# Estimates from a network trained on simulations for possibly hypothetical materials

Cs3OI in P63/mmc by ML-r²SCAN shifted to the HSE06 gap => onset of direct absorption at 1 per μm 3.11 eV
monoclinic GaNiO₄Rh in C2/m by ML-r²SCAN+U shifted to the HSE06 gap => onset of direct absorption at 1 per μm 3.20 eV
orthorhombic zinc chromate in Cmcm by ML-r²SCAN shifted to the HSE06 gap => onset of direct absorption at 1 per μm 3.56 eV
Mg3Al2N4 in P212121 by ML-r²SCAN shifted to the HSE06 gap => onset of direct absorption at 1 per μm 3.89 eV
ikaite (CaCO₃·6H₂O) by ML-r²SCAN+rVV10 shifted to the HSE06 gap => onset of direct absorption at 1 per μm 7.39 eV
monoclinic B₄NiO₇ in P2 by ML-r²SCAN+U shifted to the HSE06 gap => onset of direct absorption at 1 per μm 5.05 eV
tetragonal AgCrCuSe₄Si in I-4 by ML-r²SCAN shifted to the HSE06 gap => onset of direct absorption at 1 per μm 1.40 eV
rhombohedral AgAl₃F₁₂K₂ in R3m by ML-r²SCAN shifted to the HSE06 gap => onset of direct absorption at 1 per μm 7.30 eV
Sr5V3O12F in P63/m by ML-r²SCAN shifted to the HSE06 gap => onset of direct absorption at 1 per μm 5.80 eV
orthorhombic AlBi₂CuS₅ in Pnma by ML-r²SCAN+rVV10 shifted to the HSE06 gap => onset of direct absorption at 1 per μm 1.94 eV
monoclinic Ca₂N₆NpY₃ in C2/m by ML-r²SCAN shifted to the HSE06 gap => onset of direct absorption at 1 per μm 1.70 eV
triclinic Be₃Co₂Cr₁₆S₃₂Zn₃ in P1 by ML-r²SCAN shifted to the HSE06 gap => onset of direct absorption at 1 per μm 1.77 eV
MgInBO4 in Pnma by ML-r²SCAN shifted to the HSE06 gap => onset of direct absorption at 1 per μm 5.36 eV
monoclinic F₇PPb₂ in C2/c by ML-r²SCAN shifted to the HSE06 gap => onset of direct absorption at 1 per μm 6.21 eV
trigonal Cl₇Nb₃Se in P-3m1 by ML-r²SCAN+rVV10 shifted to the HSE06 gap => onset of direct absorption at 1 per μm 1.53 eV
MgGe2O4 in P-1 by ML-r²SCAN+U shifted to the HSE06 gap => onset of direct absorption at 1 per μm 3.87 eV